Values estimated by a neural network for possibly hypothetical materials

Q: What does ML-r2SCAN+rVV10 shifted to the HSE06 gap give for SrHfSe3 in P-1?
A: The refractive index at long wavelengths is 2.76.

Q: What does ML-r2SCAN+rVV10 shifted to the HSE06 gap give for YZn₁₀Si₇Sb₁₇ in No. 122?
A: The refractive index at long wavelengths is 3.63.